crystal & symmetry & theory & modulus of rigidity (G) [GPa] \\
\hline
In2S5Sn & P-1, No. 2 & ML-r²SCAN+rVV10 & 23.3 \\
As2FeK2S6 & P21/c, No. 14 & ML-r²SCAN & 10.6 \\
Ba2CaLaO6 & P21/c, No. 14 & ML-r²SCAN & 33.9 \\
Cu4Ge2Si2Y3 & Immm, No. 71 & ML-r²SCAN & 78 \\
La2SrAl & P4/mmm & ML-r²SCAN & 17.2 \\
Li2CdSn & F-43m & ML-r²SCAN & 26.1 \\
Hf4IrPd3 & P4mm, No. 99 & ML-r²SCAN & 47.6 \\
Ba2CuIn2P3 & P63/mmc, No. 194 & ML-r²SCAN+rVV10 & 35.9 \\
InIrZn & P4/mmm, No. 123 & ML-r²SCAN & 61 \\
BiCMn2Sc & Cmcm, No. 63 & ML-r²SCAN & 38.6 \\
BaMg2SiSn & I4mm, No. 107 & ML-r²SCAN & 34.0 \\
O20Ti3Zr7 & Cmmm, No. 65 & ML-r²SCAN+rVV10 & 95 \\
CdMo2O6Sn & R3, No. 146 & ML-r²SCAN+U & 61 \\
BiCaO6Sb & R3, No. 146 & ML-r²SCAN+U+rVV10 & 53 \\
AuFeSb & P4/nmm & ML-r²SCAN & 23.4 \\
Ba4NbO12Rh3 & R-3m, No. 166 & ML-r²SCAN & 58 \\
AuLi3Na2O4 & C2/m, No. 12 & ML-r²SCAN & 35.4 \\
MgMoO6Sc2 & C2/c, No. 15 & ML-r²SCAN+U & 64 \\
HfNiPZr & P21/m, No. 11 & ML-r²SCAN & 100 \\
Hf3Mg5 & P-6m2, No. 187 & ML-r²SCAN+rVV10 & 31.8 \\
B5Co3TaZr5 & P222, No. 16 & ML-r²SCAN & 120 \\
In2MgPd3 & P-3m1, No. 164 & ML-r²SCAN & 36.4 \\
Li2N4Ti2Zn & R-3m, No. 166 & ML-r²SCAN & 112 \\
Ba2MgSn6 & P-3m1, No. 164 & ML-r²SCAN & 16.7 \\
C3Mo2Sm2 & P21/c, No. 14 & ML-r²SCAN & 79 \\
Ga3Hg2Ru6O20 & P3m1 & ML-r²SCAN & 77 \\
La3Cr2Zn2Ge4 & Immm & ML-r²SCAN & 54 \\
YZn2RhO8 & C2/m & ML-r²SCAN+U & 48.9 \\
In7Mg4Zr3 & C2/m, No. 12 & ML-r²SCAN & 37.1 \\
Bi4GeLa5 & I4/m, No. 87 & ML-r²SCAN+rVV10 & 22.8 \\
I2OV2 & I4/mmm, No. 139 & ML-r²SCAN+rVV10 & 21.3 \\
Sc7TaZn16Au24 & P1 & ML-r²SCAN & 30.2 \\